# Approximate values from a learned model for materials that may not exist (not calculations)

crystal, space group, theory, shear modulus [GPa]
Bi7Fe4InCe24, "I4/mmm, tetragonal", ML-r²SCAN+rVV10, 28.7
KCaH9C2O10, P-1, ML-r2SCAN, 13.6